Estimated by a model fitted to DFT

With surrogate r2SCAN+rVV10, we obtain for Mn2Au(110) [I4/mmm]/SrSn(001) [Cmcm] a work of separation W_sep of 1.41 J/m^2.
With surrogate r2SCAN+rVV10, we obtain for strontium molybdate (001) [I41/a]/bismuth tetratitanate (100) [C2/c] a work of separation W_sep of 0.27 J/m^2.
Calculations on TaNi3(010) [Pmmn]/dimolybdenum nitride (101) [I41/amd] with surrogate r2SCAN+rVV10 yield a work of separation W_sep of 5.62 J/m^2.
Calculations on NiMnSb(100) [F-43m]/YMg(110) [Pm-3m] with surrogate r2SCAN+rVV10 yield a work of separation W_sep of 2.81 J/m^2.
With surrogate r2SCAN+rVV10, we obtain for cesium hexachloroplatinate (110) [Fm-3m]/potassium tetrafluoroaluminate (001) [P4/mbm] a work of separation W_sep of 0.07 J/m^2.
Calculations on LiTl(100) [Pm-3m]/copper dialuminide (110) [I4/mcm] with surrogate r2SCAN+rVV10 yield a work of separation W_sep of 1.52 J/m^2.
Calculations on I4/mmm Pt2Si(101) on R-3m KLuS2(0001) with surrogate r2SCAN+rVV10 (remark: this method failed a lab check: work of separation) yield a work of separation W_sep of 0.56 J/m^2.
Calculations on RuAl2(001) [Fddd]/RbHoSe2(10-14) [R-3m] with surrogate r2SCAN+rVV10 yield a work of separation W_sep of 1 J/m^2.